Estimates from a network trained on simulations for real and hypothetical materials (not first-principles results)

formula	space group	case	functional	remark	transition level below conduction band (0/-1) [eV]
Zn₂CdMgTe₄	No. 121	Li-for-Mg substitution (LiMg)	ML-r²SCAN+rVV10 with HSE06 band edges	further charges may be stable	2.17
IrK₃O₄	No. 13	N-for-O substitution (NO)	ML-r²SCAN with HSE06 band edges	further charges may be stable	0.50